Learned estimates of DFT results (not first-principles results).

When K3SrMgNpO6 (C2/c) is calculated with ML-r2SCAN, the estimated least direct gap is 1.18 eV.

We ran ML-r2SCAN on Ba3Zn2GaGe4Au3 (I-4m2) and found that its least unscreened plasma energy over polarisations is 2.89 eV.

When LaMgSbO (P4/nmm) is calculated with ML-r2SCAN, the electron mass (in the ab plane) is 0.34 m_e.

We ran ML-r2SCAN+rVV10 and r2SCAN on Te6Mo5W5Se10O4 (Pm) and found that its largest shear thickness coupling k2 is 0.3 %.